Machine-learning estimates, not calculations

Formula & Method & Remark & W_sep [J/m²] \\
\hline
ZnGa₂Te₄ (100) with a LaMg (100) overlayer & surrogate r²SCAN+rVV10 & this method failed a lab check: work of separation & 2 \\
TaB₂ (101̄2) with a TaNi₃ (010) overlayer & surrogate r²SCAN+rVV10 & - & 5.2 \\
Os(0001) on Mo2N(001) (anti-anatase structure) & surrogate r²SCAN+rVV10 & this method has passed no lab check, and failed one on pairs that react & 4.2 \\
Bi₂TeO₆ (010) with a Pd (100) overlayer & surrogate r²SCAN+rVV10 & this method failed a lab check: work of separation & 1.5 \\
P63/mmc Mg(0001) on Cmcm CaAg(001) & surrogate r²SCAN+rVV10 & - & 1.4 \\
P-3m1 Ti2O(10-10) on Fddd TiGe2(111) & surrogate r²SCAN+rVV10 & - & 3.7 \\
Zr (101̄0) with a FeNi (101) overlayer & surrogate r²SCAN+rVV10 & - & 3.8 \\
YScO₃ (110) with a rhombohedral Ga₂O₃ (011̄2) overlayer & surrogate r²SCAN+rVV10 & - & 2.2 \\
Fm-3m HoS(100) on Fd-3m HfMo2(100) & surrogate r²SCAN+rVV10 & - & 2.5 \\
P4/mmm CoPt(100) on Pnma LaGaO3(001) & surrogate r²SCAN+rVV10 & this method failed a lab check: work of separation & 2 \\
Ca (100) with a PtGe (001) overlayer & surrogate r²SCAN+rVV10 & - & 2.3 \\
PbS (110) with an Al (111) overlayer & surrogate r²SCAN+rVV10 & this method failed a lab check: work of separation & 0.9 \\